Estimated by a model fitted to DFT

The W_Zr-B_Zr complex in monoclinic ZrO2 in P2_1/c, No. 14 was studied in estimated DFT-HSE06, where its E_bind (energy released on pairing) for neutral pair from neutral constituents equals 3.05 eV.

The C_i-Ta_Hf complex in monoclinic HfO2 was studied in ML-DFT-HSE06, where its E_bind (energy released on pairing) for Ta_Hf^{+1} + C_i^{0} ⇌ (Ta_Hf–C_i)^{+1} equals 0.36 eV.

The Na_Al-Fe_Al complex in w-AlN was studied in estimated DFT-HSE06, where its E_bind (energy released on pairing) for Fe_Al^{0} + Na_Al^{+1} ⇌ (Fe_Al–Na_Al)^{+1} equals 0.53 eV.

The F_i-F_O complex in monoclinic Ga2O3 was studied in ML-DFT-HSE06, where its E_bind (energy released on pairing) for EF = Ev + Eg/2 equals 1.17 eV.

Al on Ga's site next to Sb on Ga's site in zinc-blende GaAs in F-43m was studied in surrogate DFT-HSE06, where its E_bind (energy released on pairing) for neutral pair from neutral constituents equals -0.02 eV.

Within ML-predicted DFT-HSE06, the Va_Sb-C_Sb complex in cubic GaSb is found to have an E_bind (energy released on pairing) for C_Sb^{-1} + Va_Sb^{+1} ⇌ (C_Sb–Va_Sb)^{0} of 0.45 eV.

Within ML-estimated DFT-HSE06, the Si_Ga-Se_P complex in zinc-blende GaP in F-43m, No. 216 is found to have an E_bind (energy released on pairing) for neutral pair from neutral constituents of -0.17 eV.

Within ML-DFT-HSE06, the Re_Al-B_Al complex in α-Al2O3 is found to have an E_bind (energy released on pairing) for EF = Ev + Eg/2 of 0.49 eV.

The Mo_In-Cd_In complex in zinc-blende InP was studied in estimated DFT-HSE06, where its E_bind (energy released on pairing) for Cd_In^{-1} + Mo_In^{+3} ⇌ (Cd_In–Mo_In)^{+2} equals 0.79 eV.

Within ML-estimated DFT-HSE06, the Zn_Si-Au_Si complex in diamond cubic Si in Fd-3m, No. 227 is found to have an E_bind (energy released on pairing) for p-type limit, EF = Ev of 1.62 eV.

Se on Si's site next to Te on C's site in 3C-SiC in F-43m was studied in ML-DFT-HSE06, where its E_bind (energy released on pairing) for Se_Si^{+2} + Te_C^{+2} ⇌ (Se_Si–Te_C)^{+4} equals -1.99 eV.

The O_i-O_i complex in diamond-cubic Ge in Fd-3m, No. 227 was studied in ML-estimated DFT-HSE06, where its E_bind (energy released on pairing) for neutral pair from neutral constituents equals 0.6 eV.

Within surrogate DFT-HSE06, the Se_O-Ag_Ga complex in monoclinic InGaZnO4 in P2/m, No. 10 (an ordered alloy) is found to have an E_bind (energy released on pairing) for Ag_Ga^{+1} + Se_O^{+3} ⇌ (Ag_Ga–Se_O)^{+4} of 2.87 eV.

Within ML-DFT-HSE06, the Va_Ga-Si_Ga complex in wurtzite GaN in P6_3mc, No. 186 is found to have an E_bind (energy released on pairing) for Si_Ga^{+1} + Va_Ga^{-1} ⇌ (Si_Ga–Va_Ga)^{0} of 0.89 eV.

Within surrogate DFT-HSE06, the Ga_O-C_O complex in cubic Y2O3 is found to have an E_bind (energy released on pairing) for neutral pair from neutral constituents of 2.87 eV.

Hf on Ca's site next to S on F's site in CaF2 in Fm-3m was studied in estimated DFT-HSE06, where its E_bind (energy released on pairing) for Hf_Ca^{+2} + S_F^{+1} ⇌ (Hf_Ca–S_F)^{+3} equals -0.38 eV.